crystal	space group	method	mean vibrational frequency [cm^-1]
LiNd2MoO6	P21/c	ML-r2SCAN+U	329
Sr4MnO6	R-3c	ML-DFT-r2SCAN	286
Ba3CaO4	Pm-3m	ML-DFT-r2SCAN	175
Sr6Se5Te	C2/m	ML-r2SCAN+rVV10	115
Sb2ZnMnO6	P-1	ML-r2SCAN+U	321
Sr4Y4Al3GaO16	P21/c	ML-DFT-r2SCAN	346
Zn3Ga4Fe2O12	P1	ML-DFT-r2SCAN	361
V2MoSn	P4/mmm	ML-DFT-r2SCAN	189
zincblende CaSe	-	ML-r2SCAN+rVV10	150
Co2(AsO4)Cl	P21/m	ML-r2SCAN+U	344
TeZnSe2	R3m	ML-r2SCAN+rVV10	122
ScF3	Pnma	ML-DFT-r2SCAN	298
Cs2P2Se3O3	Immm	ML-r2SCAN+rVV10	287
BaCdF2	R-3m	ML-DFT-r2SCAN	138
Rb2PbO2	I4/mmm	ML-r2SCAN+U	170
Sr6VTe6SeS15	P-1	ML-r2SCAN+rVV10	164